Bi₈SiF₆ (P422) by ML-r²SCAN -> modulus of elasticity in shear 8 GPa
AlCu₂BO₄ (I4̄) by ML-r²SCAN -> me* 0.5 m₀
TiS (P-6m2) by ML-r²SCAN (remark: without LO-TO splitting) -> highest phonon wavenumber at q = 0 (without LO–TO splitting) 375 cm⁻¹
Tc₂Co₃Al₅Zr₂ (R3) by ML-r²SCAN -> electron-phonon resistivity at 300 K 84 micro-ohm cm